Formula	Space group	Functional	ε$_2$ at 3 eV excluding the intraband (Drude) term
GaIn$_3$La$_3$	C2/m, #12	ML-r²SCAN	11
Se$_3$Yb$_2$	R$\bar{3}$c, #167	ML-r²SCAN	1.2
Nb$_3$Sc$_2$Ti$_3$	Pmmm, #47	ML-r²SCAN	16
Cr2NiIr9	P4/mmm	ML-r²SCAN	23
Ag$_2$AsBa$_2$Sn$_3$	Cm, #8	ML-r²SCAN	13
AgAu$_8$La$_9$Sb$_2$	P4/mbm, #127	ML-r²SCAN	8
Hf3VC2As2	P3m1	ML-r²SCAN	12
Cu$_9$Pt$_3$Sn$_2$	Immm, #71	ML-r²SCAN	10
Ag15Sn8Pd24	Cc	ML-r²SCAN	9
Ir$_4$Ni$_3$Si$_2$	C2/m, #12	ML-r²SCAN	15
N$_{10}$Sc$_7$TaTi$_2$	P$\bar{3}$m1, #164	ML-r²SCAN	3.9
CoRhSnZr	F$\bar{4}$3m, #216	ML-r²SCAN	21
Ru$_2$SbTi	Fm$\bar{3}$m, #225	ML-r²SCAN	30
W2Pd3	P63/mmc	ML-r2SCAN+rVV10	21
Ti5BiN2	I4/mcm	ML-r²SCAN	13
Al$_3$Ca$_3$La$_4$Ni$_9$Pd	R$\bar{3}$, #148	ML-r²SCAN	11
ScHf2Ni4As4	Immm	ML-r²SCAN	14
In$_6$Mg$_5$Zr	Immm, #71	ML-r²SCAN	15
Be$_{14}$La$_3$Si$_3$Zn$_4$	Amm2, #38	ML-r²SCAN	15
ordered Sc$_2$AgTe$_{0.5}$S$_{0.5}$	P2/m, #10	ML-r²SCAN	7.4
AgAlGe$_2$Y	I$\bar{4}$m2, #119	ML-r²SCAN	17
RhTaZn$_6$	P6/mmm, #191	ML-r²SCAN	15
C$_3$Mo$_2$	Cm, #8	ML-r²SCAN	19
CoPt$_2$W	I4/mmm, #139	ML-r²SCAN	30
B$_6$GeSi$_2$Y$_6$	P4/mnc, #128	ML-r²SCAN	12
B$_{12}$SrY	Pmma, #51	ML-r²SCAN	6.3
Mn$_2$NSiY	Cmcm, #63	ML-r²SCAN	11
SSnY$_3$	Imma, #74	ML-r²SCAN	9
Li3Mg4Si10Ni6Rh6	P-4m2	ML-r²SCAN	11
HfSnZr	R$\bar{3}$, #148	ML-r²SCAN	15
TaPt2B	P63/mmc	ML-r²SCAN	19
AlCu$_2$Rh	P2$_1$/m, #11	ML-r²SCAN	11